TiTa5Re10N24 (C2) was studied in ML-r²SCAN, where its ΔE_f equals -0.6 eV per atom. Rh2Si4S13 (C2/m, monoclinic) was studied in ML-r2SCAN+rVV10, where its predicted band gap equals 1.3 eV. Within ML-r²SCAN, a LaNi3 contact to Si(110) is found to have an energy per unit interface area of -0.9 J m-2. non-crystalline Si43H37N20 (ρ = 2.170 g/cm³) was studied in ML-r2SCAN+rVV10 (remark: a learned potential made the glass), where its Young's modulus E equals 88 GPa. Within ML-r²SCAN, Pt6SrSi4 (P1, triclinic) is found to have a plasma energy ħω_p of 2.7 eV. Within ML-r²SCAN, amorphous H42N38Al20 at 2.742 g/cm³ (remark: a learned potential made the glass) is found to have a low-frequency dielectric constant of 8. PtSb on CdTe(110) was studied in ML-r²SCAN, where its energy per unit interface area equals 0.6 J m-2. Within ML-r2SCAN+rVV10, amorphous Zn38In25W23Sn14 oxide (remark: a learned potential made the glass) is found to have a Young's modulus E of 84 GPa. Within ML-r2SCAN+rVV10, bilayer MgAl2Te4 (remark: this method failed a lab check) is found to have an ideal work of separation of 0.23 J m-2. HgBe3Te4 (P-43m) was studied in ML-r2SCAN+rVV10, where its hole mass equals 0.5 m₀. crystalline YZrN2 on a-ZrO2 was studied in ML-r²SCAN (remark: a learned potential made the glass), where its unrelaxed W_sep equals 2.6 J m-2. H migration by the vacancy mechanism in C6H9Br2IN2 (P-1) (charge: 3, path: the easiest) was studied in ML-r2SCAN on a learned potential's paths, where its E_m equals 0.5 eV. Within ML-r2SCAN+rVV10, PuS2Cl2 (C2/m, monoclinic) is found to have an electron effective mass of 19 m₀. InSiO (Fm-3m) was studied in ML-r²SCAN, where its ΔE_f equals -1.0 eV per atom. amorphous SiO2/HfO2 with a mixed-oxide dipole layer (75% Pr, 25% Ti) was studied in ML-r²SCAN (remark: a learned potential made the glass; this method failed a lab check; the HfO2 is largely crystalline), where its V_th shift equals -0.46 V. Within ML-GGA-PBEsol, the (112) surface of FeGaAs (I4/mmm) is found to have a work function Φ of 4.6 eV. CuRbTe3 (P-1, triclinic) (at T = 300 K) was studied in ML-r²SCAN, where its κ_L (isotopically pure) equals 0.5 W m-1 K-1. The cadmium–mercury anti-site defect pair in Be7Cd8HgO16 (I-4, tetragonal) (charge: 0) was studied in ML-r²SCAN, where its energy required to interchange two atoms on nearby lattice sites equals -0.2 eV. the (110) KC2AsO4N4H6 surface (Fdd2, orthorhombic) was studied in ML-r²SCAN, where its E_vac − E_VBM equals 6.6 eV. Within ML-r2SCAN with HSE06's shift, amorphous Zn35S25Se40 (remark: a learned potential made the glass; this method failed a lab check) is found to have a predicted Tauc-plot optical bandgap of 2.1 eV. Bi2Mg2S5 (P4/mnc, tetragonal) was studied in ML-r2SCAN+rVV10, where its modulus of rigidity (G) equals 23 GPa. Within ML-r²SCAN, MgCd2Te3 (Imm2) (at 300 K) is found to have a κ_L (isotopically pure) of 5 W m-1 K-1. Tm2F2Al (Immm) was studied in ML-r²SCAN, where its plasma energy ħω_p equals 3.7 eV. Within ML-r²SCAN, MgCrNi4 (P-3m1) is found to have a plasma energy ħω_p of 2.8 eV.